Calculated results with some random noise added

approximate hybrid DFT (HSE06) gives the Y-C pair (Y_Hf–C_O) in ferroelectric orthorhombic HfO2 an ε(−1/−2) − E_v of 4.07 eV.